- Co(0001)/single-layer h-BN contact: ML-r²SCAN+rVV10 with HSE06 band edges (remark: this method failed a lab check) Schottky barrier height for electrons 2.11 eV
- orthorhombic Ba2SrAl2GaBr15 (Pbcm, orthorhombic): ML-r2SCAN meta-GGA formation enthalpy -1.75 eV/atom
- monolayer SnO on TaC(100): ML-r²SCAN+rVV10 with HSE06 band edges (remark: this method failed a lab check) Schottky barrier height for electrons 1.30 eV
- film of cubic Ca2Ta2O7(100) on tetragonal HfO2(100), fit 3: ML-r²SCAN+rVV10 with HSE06 band edges hole barrier from the film into the substrate 1.77 eV
- film of monoclinic InGa3N4(010) [wurtzite (11-20)] on cubic LiF(100): ML-r²SCAN+rVV10 with HSE06 band edges hole barrier from the film into the substrate 4.50 eV
- tetragonal Ti3In4BN3 (P-42m, tetragonal): ML-DFT (PBEsol) ρ(300 K) 19.8 μΩ cm
- melt-quenched amorphous Sc0.39Ta0.33Si0.28O1.798N0.115: an ML model of a learned potential density ρ 4.86 g/cm^3
- melt-quenched amorphous (ZnO)0.93(SnO2)0.07: ML-r²SCAN+rVV10 (remark: a learned potential made the glass) density ρ 5.67 g/cm^3
- amorphous As79La18Ti3 oxide: ML-r2SCAN meta-GGA (remark: a learned potential made the glass) predicted electronic gap counting tail states 3.37 eV
- Ga0.875Al0.125P/AlP0.5625As0.4375 interface, pseudomorphic on GaAs(001): ML-HSE06 + SOC (remark: this method failed a lab check) hole barrier from the first layer into the second layer 0.40 eV
- MgPd2Zn2Ga2 (R-3m): ML-r2SCAN meta-GGA G-modulus 33.2 GPa
- monoclinic Cr2S3 (C2/m, monoclinic), point defect Cr_i, in the growth that favours it most: ML-r²SCAN with HSE06 band edges (remark: further charges may be stable) formation energy (EF = Eg/2) 0.99 eV